Surrogate-model predictions

Calculations on chromium tetraboride (100)/copper germanide (001) with ML-predicted r2SCAN+rVV10 yield an interfacial work of separation of 3.46 J/m2.
Calculations on tungsten carbide (11-20)/thorium oxytelluride (001) with ML-predicted r2SCAN+rVV10 (remark: this method failed a lab check: work of separation) yield an interfacial work of separation of 0.98 J/m2.
With ML-predicted r2SCAN+rVV10, we obtain for silver subfluoride (01-11)/barium bromide (001) (remark: this method failed a lab check: work of separation) an interfacial work of separation of 0.68 J/m2.
Calculations on the interface between zirconium (0001) and tantalum pentoxide (111) with ML-predicted r2SCAN+rVV10 (remark: this method failed a lab check: a work of adhesion's change between two substrates) yield an interfacial work of separation of 2.64 J/m2.
Calculations on tantalum arsenide (103)/molybdenum monocarbide (10-10) with ML-predicted r2SCAN+rVV10 yield an interfacial work of separation of 2.35 J/m2.
Calculations on lanthanum monoselenide (100)/tantalum nitride (10-11) (P-6m2) with ML-predicted r2SCAN+rVV10 yield an interfacial work of separation of 1.94 J/m2.
Calculations on tantalum arsenide (001)/hafnium monosilicide (001) with ML-predicted r2SCAN+rVV10 yield an interfacial work of separation of 4.07 J/m2.
Calculations on Pm-3m BaNbO3(100) on Cmc21 WP2(010) with ML-predicted r2SCAN+rVV10 yield an interfacial work of separation of 1.62 J/m2.
Calculations on Ir4Si5 (10-1)/magnesium chloride (0001) with ML-predicted r2SCAN+rVV10 (remark: this method failed a lab check: work of separation) yield an interfacial work of separation of 0.24 J/m2.
With ML-predicted r2SCAN+rVV10, we obtain for lutetium monosulfide (100)/iridium oxide (100) an interfacial work of separation of 3.9 J/m2.
Calculations on Hf5Si3 (10-10)/OsAs2 (010) with ML-predicted r2SCAN+rVV10 (remark: this method failed a lab check: work of separation) yield an interfacial work of separation of 3.28 J/m2.
Calculations on Pt2Te3 (0001)/strontium zinc oxide (001) with ML-predicted r2SCAN+rVV10 (remark: this method failed a lab check: work of separation) yield an interfacial work of separation of 0.55 J/m2.
With ML-predicted r2SCAN+rVV10, we obtain for tetragonal yttrium disilicide (001)/ruthenium diboride (110) an interfacial work of separation of 2.62 J/m2.
With ML-predicted r2SCAN+rVV10, we obtain for La4Ti3O12 (0001)/bismuth oxybromide (001) an interfacial work of separation of 0.36 J/m2.
With ML-predicted r2SCAN+rVV10, we obtain for niobium monoboride (001)/titanium ditelluride (0001) an interfacial work of separation of 1.36 J/m2.
Calculations on the interface between aluminum (001) and titanium nitride (110) with ML-predicted r2SCAN+rVV10 (remark: this method has passed no lab check, and failed one on pairs that react) yield an interfacial work of separation of 2.72 J/m2.
With ML-predicted r2SCAN+rVV10, we obtain for zirconium disulfide (0001)/aluminum phosphide (111)A an interfacial work of separation of 0.38 J/m2.
Calculations on LaRh2 (111)/NbBO4 (100) with ML-predicted r2SCAN+rVV10 (remark: this method failed a lab check: work of separation) yield an interfacial work of separation of 1.78 J/m2.
With ML-predicted r2SCAN+rVV10, we obtain for Ir3Si (101)/IrGe4 (0001) an interfacial work of separation of 3.49 J/m2.
Calculations on zirconium (0001)/gadolinium scandate (110) with ML-predicted r2SCAN+rVV10 (remark: this method failed a lab check: work of separation) yield an interfacial work of separation of 2.43 J/m2.
With ML-predicted r2SCAN+rVV10, we obtain for LuPd (110)/strontium metaantimonate (10-11) (remark: this method failed a lab check: work of separation) an interfacial work of separation of 3.29 J/m2.
With ML-predicted r2SCAN+rVV10, we obtain for cadmium bromide (0001) [4H polytype]/indium phosphide (111)B an interfacial work of separation of 0.2 J/m2.
Calculations on SrGa4 (101)/LaMg (100) with ML-predicted r2SCAN+rVV10 yield an interfacial work of separation of 2.61 J/m2.
With ML-predicted r2SCAN+rVV10, we obtain for P63/mmc C(0001) on Fm-3m SrS(100) (remark: this method failed a lab check: work of separation) an interfacial work of separation of 0.29 J/m2.
With ML-predicted r2SCAN+rVV10, we obtain for magnesium titanate (01-12)/triclinic HZO (001) [baddeleyite (001)] an interfacial work of separation of 2.72 J/m2.
Calculations on thallium bismuth telluride (0001)/ε-GaSe (0001) with ML-predicted r2SCAN+rVV10 yield an interfacial work of separation of 0.2 J/m2.
With ML-predicted r2SCAN+rVV10, we obtain for the interface between lanthanum (111) and N-terminated tungsten carbide-type tantalum nitride (10−12) (remark: this method has passed no lab check, and failed one on pairs that react) an interfacial work of separation of 3.26 J/m2.
With ML-predicted r2SCAN+rVV10, we obtain for NdMg2 (111)/FeNi (001) an interfacial work of separation of 2.95 J/m2.
Calculations on tungsten mononitride (10-10)/niobium carbide (100) with ML-predicted r2SCAN+rVV10 yield an interfacial work of separation of 1.06 J/m2.
With ML-predicted r2SCAN+rVV10, we obtain for P4/mmm MnPd(001) on I41/amd YSi2(001) an interfacial work of separation of 4.24 J/m2.
Calculations on cubic copper(I) iodide (110)/strontium hafnate (001) with ML-predicted r2SCAN+rVV10 yield an interfacial work of separation of 0.83 J/m2.
With ML-predicted r2SCAN+rVV10, we obtain for CuAl (001)/TmIn3 (100) an interfacial work of separation of 2.42 J/m2.